Compound & Symmetry & System & Functional & Remark & Result \\
\hline
SrPdF$_4$ & No. 88 & Fe at the Pd position & ML-r²SCAN with HSE06 band edges & further charges may be stable & transition level above valence band (+1/0) 2.00 eV \\
Na$_2$GeSe$_3$ & No. 14 & - & ML-r²SCAN, without spin-orbit coupling, averaged at 300 K, over all directions & - & mean hole mass 1.59 mₑ \\
ZrTiRhSn & No. 162 & - & ML-r²SCAN & - & plasma frequency 1.89 eV \\
HfB$_2$ on Si (001), with Be segregation & - & - & ML-r²SCAN & - & interface energy 2.10 J/m² \\
ZnPt$_3$O$_6$ & No. 65 & - & ML-r²SCAN, quasi-harmonic to first order & - & mean linear thermal expansion at 300 K by r2SCAN 6.1 10⁻⁶/K \\
In2Te3 & P61 & neutral Te vacancy, Te-rich & ML-r²SCAN+rVV10 & - & formation energy 1.45 eV \\
TaNi$_3$ (010)/MoN (11-20) stack & - & - & ML-r²SCAN+rVV10 & this method failed a lab check & work of separation 4.53 J/m² \\
LaTa$_4$Zn$_5$ & No. 123 & - & ML-r²SCAN & - & predicted band gap 0.00 eV \\
YHfZrFeO$_8$ & No. 2 & - & ML-r²SCAN+U & - & shear modulus 75 GPa \\
TaSe$_2$/ML PtS$_2$ junction & - & - & ML-r²SCAN+rVV10 with HSE06 band edges & this method failed a lab check & electron barrier 1.30 eV \\
Ba2Te14W7S14 & Pbcm & - & ML-r²SCAN+rVV10 & - & bulk modulus 28.8 GPa \\
K$_4$Li$_6$Tl$_2$Sn$_3$Te$_{12}$ & No. 11 & - & ML-HSEsol & - & predicted band gap 1.56 eV \\
NbRh on Ge (001) & - & - & ML-r²SCAN & - & interface energy 0.41 J/m² \\
Li$_3$Mn$_3$Tl$_3$SbO$_{11}$ & No. 12 & - & ML-r²SCAN, without spin-orbit coupling, over all directions & - & mean electron effective mass 1.08 m_e \\
Eu$_2$MnSbO$_7$(001) surface & No. 123 & - & ML-r²SCAN & - & surface energy 1.10 J/m2 \\
Al$_2$CrSe$_4$ & No. 12 & - & ML-r²SCAN+rVV10 & - & hole mass 1.35 m_e \\
barium strontium hafnium oxide (BaSrHf₂O₆) & Pc, no. 7 & barium diffusing interstitially, ion charge: 2, path: the easiest & ML-HSE06 on a learned potential's paths & - & migration barrier 0.65 eV \\
Ra$_3$Al$_2$O$_3$(BO$_3$)$_2$ & No. 164 & - & ML-r²SCAN & - & electronic permittivity by r2SCAN 3.03 \\
amorphous Si54H33Cu13 at 1.806 g/cm³ & - & - & ML-r²SCAN+rVV10 & a learned potential made the glass & Young's modulus 57 GPa \\
YScMg$_{14}$ & No. 38 & - & ML-r²SCAN & - & bulk modulus 40.0 GPa \\
SbO(TaO$_4$) & No. 19 & neutral missing Ta atom, Ta-rich limit & ML-r²SCAN & - & formation energy 15.78 eV \\
Li$_5$NbV$_4$Cd$_4$O$_{18}$ & No. 72 & - & ML-PBE0 & - & electronic permittivity 3.81 \\
amorphous Fe79B9P12 & - & - & ML-r²SCAN & a learned potential made the glass; the modulus is about 15% above a fully relaxed glass's & Young's modulus 153 GPa \\
Sr$_5$P$_3$HO$_{12}$ & No. 166 & H hopping between interstitial positions, ion charge: -1, path: the easiest & ML-r²SCAN on a learned potential's paths & - & migration barrier 0.34 eV \\